ScCaBrCl4 in C2/m by ML-r2SCAN+rVV10 => density 2.53 g/cm³